Estimates from a network trained on simulations for possibly hypothetical materials

ML-DFT-r2SCAN run on TiNiTb2 [Pnma, #62] finished: orientation-averaged linear expansion coefficient α(300 K) = 10 10⁻⁶/K
ML-DFT-r2SCAN run on Y2MnFe3 [Pbcn, #60] finished: orientation-averaged linear expansion coefficient α(300 K) = 12 10⁻⁶/K